Mg2MnVO4 [P2/m]; ML-r2SCAN+U+rVV10; hole effective mass m_h*: 4.8 mₑ
SrMnPdAs2 [I-4m2]; ML-DFT-r2SCAN; ħω_p: 3.09 eV